Calculated results with some random noise added

Calculations on Mg on Hf's site next to Si on Hf's site in HfO2 (space group Pca21) with approximate HSE06 yield an E<sub>b</sub> ((Mg<sub>Hf</sub>–Si<sub>Hf</sub>)<sup>3-</sup> from Mg<sub>Hf</sub><sup>2-</sup> + Si<sub>Hf</sub><sup>-</sup>, energy cost of separating the pair) of 0.08 eV.
With approximate HSE06, we obtain for a complex of O replacing N and As replacing N in gallium(III) nitride (GaN) an E<sub>b</sub> (neutral pair from neutral constituents, energy cost of separating the pair) of -0.02 eV.
With approximate HSE06, we obtain for S on Si's site next to Te on Si's site in diamond cubic Si (space group Fd-3m) an E<sub>b</sub> (Fermi energy at the valence band edge, energy cost of separating the pair) of 0.69 eV.
Calculations on Al on Hf's site next to Ta on Hf's site in HfZrO4 (space group Pc) (an ordered alloy) with approximate HSE06 yield an E<sub>b</sub> ((Al<sub>Hf</sub>–Ta<sub>Hf</sub>)<sup>2-</sup> from Al<sub>Hf</sub><sup>-</sup> + Ta<sub>Hf</sub><sup>-</sup>, energy cost of separating the pair) of 0.07 eV.
Calculations on a complex of Si replacing Al and B replacing Al in aluminum nitride (AlN) with approximate HSE06 yield an E<sub>b</sub> ((B<sub>Al</sub>–Si<sub>Al</sub>)<sup>-</sup> from B<sub>Al</sub><sup>0</sup> + Si<sub>Al</sub><sup>-</sup>, energy cost of separating the pair) of 1.12 eV.
Calculations on a complex of Ti replacing Al and Ca replacing Al in alpha-aluminium oxide with approximate HSE06 yield an E<sub>b</sub> (Fermi energy at the valence band edge, energy cost of separating the pair) of 0.07 eV.
With approximate HSE06, we obtain for a complex of Ge replacing Ga and C replacing O in beta-gallia (remark: the host may rearrange around C_O–Ge_Ga(+7); C_O–Ge_Ga(+7) may not be converged; C_O(+5) may not be converged) an E<sub>b</sub> ((C<sub>O</sub>–Ge<sub>Ga</sub>)<sup>7+</sup> from C<sub>O</sub><sup>5+</sup> + Ge<sub>Ga</sub><sup>+</sup> + h⁺, energy cost of separating the pair) of -0.82 eV.